Estimated by a model fitted to DFT

When I4/mmm Hf3Te2(001) on P42/n Zr3Si(100) is calculated with surrogate r2SCAN+rVV10, the work of separation per unit area is 1.44 J/m2.
When a cubic Cu(100)/trigonal Ti2O(01-11) stack is calculated with surrogate r2SCAN+rVV10, the work of separation per unit area is 2.9 J/m2.
We ran surrogate r2SCAN+rVV10 on an orthorhombic Nb3B4(001)/cubic MgO(100) stack (remark: this method failed a lab check: work of separation) and found that its work of separation per unit area is 0.63 J/m2.
When a CuZn(110) coating on TiSi2(111) (C54 structure) is calculated with surrogate r2SCAN+rVV10 (remark: this method has passed no lab check, and failed one on pairs that react), the interface separation energy is 2.32 J/m2.